Q: What does ML-r²SCAN give for K2Hf4Sb4ON (space group P4/mmm)?
A: The bulk modulus is 46.5 GPa.

Task: estimate the ML-r²SCAN result for tetragonal Rh2GdSi2 (space group I4/mmm, #139).
Answer: bulk modulus 161 GPa

Q: What does ML-PBEsol give for MgTi2Ga (space group Fm-3m)?
A: The bulk modulus is 101 GPa.

Q: What does ML-r²SCAN+rVV10 give for triclinic Na2SrGeTeS3 (space group P1, #1)?
A: The bulk modulus is 30.4 GPa.

Task: estimate the ML-r²SCAN result for orthorhombic Ga3YCa (space group Cmcm, #63).
Answer: bulk modulus 61 GPa

Task: estimate the ML-r²SCAN result for SrBa2B2N4 (space group Pnna).
Answer: bulk modulus 65 GPa

Q: What does ML-r²SCAN give for tetragonal Al3AuNb2 (space group P4/mmm, #123)?
A: The bulk modulus is 155 GPa.

Task: estimate the ML-r²SCAN result for tetragonal Zr7Cu3Sn6Ge4Mo2 (space group P4/nmm, #129).
Answer: bulk modulus 126 GPa